Values estimated by a neural network for real and hypothetical materials (not simulated directly)

When BaRhPdAl₅ (Imm2) is calculated with ML-DFT-r2SCAN, the plasma frequency is 4.60 eV.

We ran ML-DFT-r2SCAN on KNaS (Pnma) and found that its isotropic average of the lattice thermal conductivity tensor at 300 K without isotopic disorder (phonon Boltzmann equation, r2SCAN meta-GGA) is 2.00 W/m-K.